# Approximate values from a learned model for known or invented materials (not simulated directly)

| formula | symmetry | theory | remark | result |
|---|---|---|---|---|
| Hf0.95W0.05O1.004N0.698 glass | - | ML-r2SCAN+rVV10 | a learned potential made the glass | formation energy -2.8 eV/atom |
| Mg (0001) on Y2MoO6 (110) | - | ML-r2SCAN+rVV10 | this method failed a lab check | work of separation 1.3 J/m² |
| LiMg3Rh2 | P-3m1 | ML-r2SCAN | - | plasma frequency 5.1 eV |
| NpKF6 | R-3 | ML-r2SCAN+U | - | energy of formation -3.5 eV per atom |